According to ML-DFT-r2SCAN, a film of LaIr2 on Ga2AsSb(001) has an interfacial energy per unit area (γ_int) of 0.12 J/m^2.
At the ML-DFT-r2SCAN level, NbC on Si(111) shows an interfacial energy per unit area (γ_int) of 0.80 J/m^2.